Machine-learning estimates, not calculations

compound; space group; system; functional; binding energy (positive if they attract) (Ta_Hf(-2) + W_Hf(-3) → Ta_Hf–W_Hf(-5)) [eV]
HfO2; Pca21; Ta atom occupying a Hf site next to W at a Hf site; ML-predicted HSE06; 0.1